Neural-network predictions for real and hypothetical materials:

Bi2NaTe4 (#166) was studied in ML-r²SCAN+rVV10, where its enthalpy of formation equals -0.39 eV/atom.
monolayer PtS2 on Cu(100) was studied in ML-r²SCAN+rVV10 with HSE06 band edges (remark: this method failed a lab check), where its Schottky barrier Φ_n equals 1.03 eV.
The (001) facet of La2PtSb2 (#122) was studied in ML-r²SCAN+rVV10, where its E_surf equals 0.99 J m-2.
Within ML-HSE06 with spin–orbit coupling, an Al0.5Ga0.5As0.25Sb0.75/In0.75Al0.0625Ga0.1875As heterostructure, pseudomorphic on AlSb(110) (remark: this method failed a lab check) is found to have a VBO (first layer relative to the second layer) of 0.27 eV.